Estimated by a model fitted to DFT

{"compound": "3C-CSi", "space_group": "F-43m, No. 216", "system": "(P(Si) + As(C)) complex", "method": "ML-HSE06 hybrid DFT", "E_b (energy released on pairing) for E_F at midgap [eV]": -0.46}
{"compound": "monoclinic HfO2", "system": "(Cr(i) + Co(i)) complex", "method": "estimated HSE06 hybrid DFT", "E_b (energy released on pairing) for (Co(i)–Cr(i))[0] from Co(i)[0] + Cr(i)[0] [eV]": 0.54}